Surrogate-model predictions for real and hypothetical materials

ML-r2SCAN+rVV10 with HSE06 band edges predicts that a cubic zinc gallate (100)/cubic indium phosphide (110) heterostructure has a valence offset (film less substrate) of -2.77 eV.
ML-r2SCAN+rVV10 with HSE06 band edges predicts that a cubic cesium hexachloroplatinate (100)/cubic sodium fluoride (100) heterostructure has a valence offset (film less substrate) of 2.14 eV.
ML-r2SCAN+rVV10 with HSE06 band edges predicts that a cubic zinc selenide (100)/rhombohedral cadmium cyanamide (011̄2) heterostructure has a valence offset (film less substrate) of 0.68 eV.
ML-r2SCAN+rVV10 with HSE06 band edges gives a cubic scandium fluoride (110)/cubic germanium(100) heterostructure a valence offset (film less substrate) of -6.64 eV.
ML-r2SCAN+rVV10 with HSE06 band edges gives a hexagonal barium nickelate (112̄0)/tetragonal barium titanate (100) heterostructure a valence offset (film less substrate) of -0.54 eV.
ML-r2SCAN+rVV10 with HSE06 band edges predicts that a tetragonal Ga₂AsP(112) [zincblende (110)]/cubic ceria(111) heterostructure has a valence offset (film less substrate) of 2.47 eV.
ML-r2SCAN+rVV10 with HSE06 band edges gives a hexagonal beryllium oxide (112̄0)/orthorhombic silicon disulfide (010) heterostructure a valence offset (film less substrate) of -1.61 eV.
ML-r2SCAN+rVV10 with HSE06 band edges predicts that a eulytite-type bismuth germanate (100)/c-BN(110) heterostructure has a valence offset (film less substrate) of -0.49 eV.
ML-r2SCAN+rVV10 with HSE06 band edges predicts that a trigonal tin diselenide (0001)/trigonal SrGeTeO₆(0001) heterostructure has a valence offset (film less substrate) of 0.13 eV.
ML-r2SCAN+rVV10 with HSE06 band edges predicts that a tetragonal calcium molybdate (001)/titanium dioxide (101) [I4₁/amd] heterostructure has a valence offset (film less substrate) of -0.67 eV.
ML-r2SCAN+rVV10 with HSE06 band edges predicts that a hexagonal copper aluminum oxide (101̄0)/tetragonal InGaP₂(100) [zincblende (110)] heterostructure, lattice match 2 has a valence offset (film less substrate) of -0.90 eV.
ML-r2SCAN+rVV10 with HSE06 band edges predicts that a fluorite calcium fluoride (111)/hexagonal cadmium sulfide (112̄0) heterostructure has a valence offset (film less substrate) of -3.50 eV.